Within ML-r²SCAN+rVV10 with HSE06 band edges, the SnO2(100)/ZnSiO3(110) interface is found to have a ΔE_c (SnO2 relative to ZnSiO3) of -2.71 eV.

Within ML-r²SCAN shifted to the HSE06 gap, monoclinic Ba2Al2Se5 [P21/c] is found to have a n_∞ of 2.27.